Predictions of a model fitted to DFT for materials that may not exist (not first-principles results):

[ML-HSE06] monoclinic Zr2O(AsO4)2 in No. 12: reflectance below the gap = 0.080
[ML-r2SCAN with HSE06 band edges] rhombohedral ZnS in No. 160, O on the S site, in the growth that favours it most (remark: further charges may be stable): formation energy with Fermi level at valence band top (charge -1) = 4.25 eV